Estimates, from a fitted model

For each compound: ML-estimated band gap [eV]; ML-estimated enthalpy of formation [eV/atom]; ML-estimated polycrystalline shear modulus [GPa]
LiBi$_3$PbS$_6$ (lithium bismuth lead sulfide) 0.79 -0.51 22.8
Al2As4CdSn 1.4 -0.37 33.9
PbHg$_6$As$_4$Br$_6$ 1.8 -0.43 11.4
Sn$_3$SI$_3$F (P2$_1$/m, #11) 2.0 -0.81 10.1
Cs$_2$NaBi$_{0.97}$Sb$_{0.03}$Cl$_6$ 3.2 -1.78 10.7
FeInO(AsO$_4$) 2.4 -1.67 42.1
Bi$_{1.99}$Ca$_{0.01}$Se$_3$ (bismuth calcium selenide) 0.32 -0.30 19.3
NaDySe$_2$ (sodium dysprosium selenide) (R-3m, #166) 3.1 -1.92 26.3